Estimated by a model fitted to DFT

[ML-r2SCAN+rVV10] Ti3AlC(100) [Pm-3m] deposited on lanthanum bismuthide (100) [Fm-3m]: W_sep = 1.5 J m⁻²
[ML-r2SCAN+rVV10] zinc sulfide (110) [F-43m] deposited on yttrium tantalate (010) [P2/c]: W_sep = 0.6 J m⁻²
[ML-r2SCAN+rVV10] AlGaAs2(100) [P-4m2] [zincblende (110)] deposited on magnesium germanium phosphide (001) [I-42d]: W_sep = 1.6 J m⁻²
[ML-r2SCAN+rVV10] ruthenium(10-11) [P63/mmc] deposited on Cu2CdSiSe4(010) [Pmn21] (remark: this method failed a lab check: work of separation): W_sep = 2.1 J m⁻²
[ML-r2SCAN+rVV10] I41/a SrMoO4(101) on Pmn21 Cu2CdSiSe4(010): W_sep = 0.4 J m⁻²
[ML-r2SCAN+rVV10] indium(101) on top of bismuth oxychloride (001) (remark: this method failed a lab check: a work of adhesion's change between two substrates): W_sep = 0.4 J m⁻²
[ML-r2SCAN+rVV10] Ca2AsI(0001) [R-3m] deposited on aluminum antimonide (111)A [F-43m]: W_sep = 0.6 J m⁻²
[ML-r2SCAN+rVV10] molybdenum(110) [Im-3m] deposited on potassium tetrachloropalladate(II) (100) [P4/mmm] (remark: this method failed a lab check: work of separation): W_sep = 1 J m⁻²
[ML-r2SCAN+rVV10] chromia(01-12) [R-3c] deposited on calcium metaantimonate (10-12) [P-31m]: W_sep = 1.7 J m⁻²
[ML-r2SCAN+rVV10] Zr5Si3(10-10) [P63/mcm] deposited on nickel subsulfide (01-12) [R32]: W_sep = 4.1 J m⁻²
[ML-r2SCAN+rVV10] nickel monoboride (111) [Cmcm] deposited on sodium yttrium sulfide (10-14) [R-3m] (remark: this method failed a lab check: work of separation): W_sep = 0.7 J m⁻²
[ML-r2SCAN+rVV10] silver subfluoride (01-11) [P-3m1] deposited on tungsten disilicide (001) [I4/mmm]: W_sep = 1.9 J m⁻²
[ML-r2SCAN+rVV10] Pm-3m TmTl(110) on P6/mmm YCu5(10-10): W_sep = 2.4 J m⁻²
[ML-r2SCAN+rVV10] Im-3m Fe(111) on P63/mmc Mg(0001): W_sep = 2.5 J m⁻²
[ML-r2SCAN+rVV10] palladium monotelluride (0001) [P63/mmc] deposited on strontium sulfide (100) [Fm-3m] (remark: this method failed a lab check: work of separation): W_sep = 1 J m⁻²
[ML-r2SCAN+rVV10] platinum(111) on top of ruthenium monosilicide (110) (remark: this method has passed no lab check, and failed one on pairs that react): W_sep = 4 J m⁻²
[ML-r2SCAN+rVV10] dinickel silicide (100) [Pnma] deposited on YPt2(110) [Fd-3m]: W_sep = 3.4 J m⁻²
[ML-r2SCAN+rVV10] V8N(110) [P42/mnm] deposited on ErMg(100) [Pm-3m]: W_sep = 3.2 J m⁻²
[ML-r2SCAN+rVV10] gold(111) [Fm-3m] deposited on AuSn(0001) [P63/mmc]: W_sep = 1.9 J m⁻²
[ML-r2SCAN+rVV10] Fm-3m HoTe(100) on R-3m RbTbSe2(0001) (remark: this method failed a lab check: work of separation): W_sep = 0.2 J m⁻²
[ML-r2SCAN+rVV10] PtSn2(111) [Fm-3m] deposited on ErMg(111) [Pm-3m]: W_sep = 2.6 J m⁻²
[ML-r2SCAN+rVV10] I4/mcm W5Si3(100) on Pnma BaCl2(100) (remark: this method failed a lab check: work of separation): W_sep = 0.8 J m⁻²
[ML-r2SCAN+rVV10] aluminum(100) [Fm-3m] deposited on lithium(111) [Im-3m]: W_sep = 1.8 J m⁻²
[ML-r2SCAN+rVV10] molybdenum(110) on top of α-silicon nitride-type silicon nitride (0001) (remark: this method failed its lab check): W_sep = 3.1 J m⁻²
[ML-r2SCAN+rVV10] tantalum tetratelluride (110) [P4/mcc] deposited on hafnium silicate (101) [I41/amd] (remark: this method failed a lab check: work of separation): W_sep = 0.5 J m⁻²
[ML-r2SCAN+rVV10] Cmcm YGe3(010) on Im-3m W(100): W_sep = 4.3 J m⁻²
[ML-r2SCAN+rVV10] YbPd(110) [Pm-3m] deposited on silicon carbide (110) [F-43m] (remark: this method failed a lab check: work of separation): W_sep = 2.5 J m⁻²
[ML-r2SCAN+rVV10] Ta4N5(001) [I4/m] deposited on barium sulfide (100) [Fm-3m] (remark: this method failed a lab check: work of separation): W_sep = 1 J m⁻²
[ML-r2SCAN+rVV10] PdCu3(110) [Pm-3m] deposited on calcium fluoride (111) [Fm-3m] (remark: this method failed a lab check: work of separation): W_sep = 0.5 J m⁻²
[ML-r2SCAN+rVV10] zirconium monosilicide (001) [Cmcm] deposited on diiridium phosphide (111) [Fm-3m]: W_sep = 3.9 J m⁻²
[ML-r2SCAN+rVV10] lutetium(10-11) [P63/mmc] deposited on tungsten ditelluride (001) [Pmn21]: W_sep = 2 J m⁻²
[ML-r2SCAN+rVV10] Fd-3m ZrMo2(111) on Pa-3 PdSb2(100): W_sep = 3.3 J m⁻²